Output of a DFT surrogate (not first-principles results)

Calculations on RbSmTe2 [R-3m] with ML-r2SCAN+rVV10 shifted to the HSE06 gap yield a long-wavelength refractive-index anisotropy of 0.166.
Calculations on C₂₂H₂₈SnLi₂O₁₀ [P1̄] with ML-r2SCAN+rVV10 yield a mean atomic volume of 9.07 A^3/atom.